Estimates, from a fitted model

# ML-estimated elastic constant C11 [GPa]
ScNi0.6Ru1.4: 250
Mn23Al23Pd54: 160
SnC: 260
Fe0.6Rh0.4: 220
TaB6: 532
TaN7: 60
Ge0.4Fe0.6: 230
Al0.91Y0.09N: 320